Learned estimates of DFT results for materials that may not exist.

We ran ML-DFT-r2SCAN on Mn2P [Pbcn] and found that its mean linear CTE at room temperature is 15.2 ppm/K. We ran ML-r2SCAN with HSE06's shift on Zr50Sb17S33 glass (remark: a learned potential made the glass; this method failed a lab check) and found that its estimated Tauc band gap is 2.31 eV. When amorphous Ti0.8Sr0.2O1.8 on GaN is calculated with ML-r2SCAN with hybrid band edges (remark: a learned potential made the glass; this method failed a lab check), the conduction band offset (barrier for electrons) is 0.96 eV. We ran ML-DD-RSH-CAM on substitutional P on the Te site (PTe) in Y2Te3 [P-1] (remark: further charges may be stable) and found that its (+1/0) thermodynamic transition level above the valence band edge is 0.04 eV. We ran ML-r2SCAN+rVV10 on Se and Si on each other's sites in SiSe2 [P-3m1] (charge: 0) and found that its E_f (close antisite pair) is 3.28 eV. We ran ML-DFT-r2SCAN on Ca3InRhO6 [R-3c] and found that its estimated electronic band gap is 2.20 eV. When the (201) surface of ScMgCu2 [P4/mmm] is calculated with ML-DFT-r2SCAN, the E_vac − EF is 3.55 eV. We ran ML-DFT-r2SCAN on LaCoAl2 [Cmcm] and found that its Drude plasma energy ħΩ_p is 3.23 eV. We ran ML-r2SCAN+rVV10 on the YSeCl homobilayer (remark: this method failed a lab check) and found that its energy per unit area required to separate the layers is 0.203 J/m². We ran ML-r2SCAN+rVV10 on tantalum monoboride (010) grown on tetragonal barium titanate (100) (remark: this method failed a lab check) and found that its work per unit area to separate the interface into two free surfaces is 3.40 J/m². When Ga3Al10O17 [C2/m] is calculated with ML-DFT-r2SCAN, the electron-phonon resistivity at 300 K is 56 μΩ·cm. When the strontium monosilicide/In2AsP(110) contact is calculated with ML-r2SCAN with HSE06 band edges (remark: this method failed a lab check), the barrier height ΦBn is -0.26 eV. We ran ML-r2SCAN and r2SCAN+rVV10 on CaSbS2F [P4/nmm] and found that its electronic contribution to the dielectric constant is 17.9. When Cd2ZnTe2S [Cmc21] is calculated with ML-r2SCAN+rVV10, the effective mass of electrons is 0.130 m₀. We ran an ML model of a dielectric-dependent hybrid+SOC on the junction between lanthanum gallate and silver antimonate on SrTiO3(001) (remark: this method failed a lab check) and found that its barrier height for holes going from LaGaO3 to AgSbO3 is -0.77 eV. When the (107) surface of La3NiAl2O9 [I4mm] is calculated with ML-r2SCAN+U, the E_vac − EF is 5.74 eV. We ran ML-DFT-r2SCAN on a-ZrO2 with a titanium monosilicide metal gate (remark: a learned potential made the glass; this method failed a lab check) and found that its gate electrode EWF is 3.87 eV. We ran ML-DFT-r2SCAN on the (105) surface of MgPa2O2 [I4/mmm] and found that its E_vac − EF is 3.05 eV. When KSrMnBr5 [C2/c] (at 300 K) is calculated with ML-r2SCAN+U+rVV10, the lattice contribution to thermal conductivity in the isotopically pure limit is 0.43 W/m·K. When a Zr5Te4(110)/magnesium antimonide (10-11) stack, coincidence cell 2 is calculated with ML-r2SCAN+rVV10 with HSE06 band edges (remark: this method failed a lab check), the barrier height ΦBn is 0.25 eV. When Si2H6Se [I4/mcm] is calculated with ML-r2SCAN+rVV10, the hole effective mass mp* is 1.73 m₀. When ZrSnSiO6 [Cm] is calculated with ML-r2SCAN+rVV10, the hole effective mass mp* is 2.45 m₀. When Si17As40S43 glass is calculated with an ML model of a learned potential, the volumetric mass density is 2.74 g/cm3. When the TaPt3/InGaP2(001) contact is calculated with ML-r2SCAN with HSE06 band edges (remark: this method failed a lab check), the barrier height ΦBn is 0.82 eV.